Crystal, Space group, Functional, Plasma frequency [eV]
ordered Zr0.75Ti0.25Si, "Pm, #6", ML-r²SCAN, 2.4